Neural-network predictions for materials that may not exist (not calculations)

According to ML-r2SCAN+rVV10 on a learned potential's paths, Rh_i diffusion in monoclinic BaRh4S8 in C2/m (ion charge: 2, path: the easiest) has an activation energy for migration of 1.02 eV.